Estimated by a model fitted to DFT

Compound  Space group  Case  Functional  Result
In0.5Ga0.5As, with In and Ga in alternate (001) planes (the real alloy is mostly random)  -  complex of Te substituting for As and Y in place of one In atom  surrogate HSE06  E_B (neutral) 0.04 eV
monoclinic HfO2  P21/c  nearest-neighbor pair of a Cu_i interstitial and substitutional Ta on the Hf sublattice  ML-HSE06  E_B (neutral) 0.66 eV
molybdenite (MoS2)  P63/mmc  1NN complex of F at an interstitial site with H at an interstitial site  estimated HSE06  binding energy for F_i(-1) + H_i(+1) → F_i–H_i(0) 0.95 eV
wurtzite GaN  -  Be occupying one Ga site paired with As occupying one Ga site at nearest-neighbour distance  ML-estimated HSE06  binding energy with the Fermi level at the conduction band's bottom 0.21 eV
C  Fd-3m  Sc substituting for C beside Ga substituting for C  ML-predicted HSE06  equilibrium binding energy at the conduction band's bottom -2.35 eV
α-quartz SiO2  -  substitutional Be on the Si sublattice paired with interstitial K  ML-predicted HSE06  binding energy (positive if they attract) (Be_Si(-1) + K_i(+1) → Be_Si–K_i(0)) 1.9 eV
wurtzite BeO  P63mc  Ca on Be's site next to interstitial Cu  ML-predicted HSE06  neutral-state association energy 0.75 eV
anatase TiO2  -  Ag on Ti's site next to Y on Ti's site  ML-predicted HSE06  complex binding energy for total charge -4 -0.2 eV
β-Si3N4  -  tantalum on the silicon site beside substitutional phosphorus on the nitrogen sublattice  surrogate HSE06  binding energy (positive if they attract) (P_N(0) + Ta_Si(-1) → P_N–Ta_Si(-1)) 0.9 eV
bixbyite In2O3  -  1NN complex of the Re-on-In substitution with Si at a site normally held by In  ML-HSE06  defect-pair binding energy for Re_In(+3) + Si_In(+1) → Re_In–Si_In(+4) -0.23 eV
monoclinic ZrO2  -  chlorine at an oxygen site paired with an extra, interstitial nitrogen atom  ML-predicted HSE06  complex binding energy with E_F at the conduction band's bottom 0.52 eV
rock-salt MgO  -  B on Mg's site next to interstitial Li  ML-HSE06  binding energy at E_F = mid-gap 0.31 eV
zinc-blende CdTe  F-43m  Ag_Cd-Fe_i pair  ML-predicted HSE06  binding energy (positive if they attract) (Ag_Cd(-1) + Fe_i(+2) → Ag_Cd–Fe_i(+1)) 0.78 eV
4H-SiC  P63mc  Mg_Si substitutional defect directly beside Zn substituting for Si  surrogate HSE06  binding energy of the -3 complex -0.49 eV
silicon  -  1NN complex of a single Cu interstitial with a single N atom replacing Si  estimated HSE06  binding energy in the neutral charge state 1.62 eV
beta-Ga2O3  C2/m  Sc on Ga's site next to interstitial H  ML-predicted HSE06  complex binding energy with E_F at the host's own trapped hole's level 0.09 eV
bulk 2H-WSe2  -  N at an interstitial site as a nearest neighbour of the Co_i defect  ML-HSE06  binding energy evaluated at the conduction band's bottom 0.91 eV
tetragonal SrTiO3  -  first-neighbour pair formed by an extra H atom between lattice sites and Zn on the Sr sublattice  ML-predicted HSE06  binding energy for E_F pinned at the conduction band's bottom 0.57 eV
α-Al2O3  -  Li substituting for Al adjacent to Mg at a site normally held by Al  ML-HSE06  binding energy at E_F = the valence band's top 0.31 eV
cubic BAs  -  Y on B's site next to interstitial H  ML-HSE06  binding energy (attraction positive) for Y_B(0) + H_i(+1) → Y_B–H_i(+1) 0.78 eV
crystalline InGaZnO4, with Ga and Zn ordered in rows  -  nearest-neighbor pair of magnesium at a gallium site and cadmium replacing a gallium atom  estimated HSE06  binding energy at E_F = the valence band's top 0.24 eV
HfZrO4  Pc  Ge on Zr's site next to Sr on Zr's site, an ordered alloy  ML-estimated HSE06  charge-neutral pair binding energy 1.06 eV
zinc-blende SiGe  -  Sb_Ge-H_i pair, an ordered alloy  ML-HSE06  binding energy for Sb_Ge(+1) + H_i(-1) → Sb_Ge–H_i(0) 0.63 eV
zincite (ZnO)  -  1NN complex of C on the O sublattice with a single Te atom replacing O  estimated HSE06  stabilization energy of the pair in C_O(-1) + Te_O(0) → C_O–Te_O(-1) 0.53 eV